Estimated by a model fitted to DFT

| Compound | Functional | Remark | Interfacial work of separation [J m-2] |
|---|---|---|---|
| cubic ScPt(111)/rhombohedral NaErS2(10-14) junction | ML-estimated r2SCAN+rVV10 | this method failed a lab check: work of separation | 1.26 |
| MgCu2-type YNi2(100)/cubic actinium dihydride (111) junction | ML-estimated r2SCAN+rVV10 | - | 1.98 |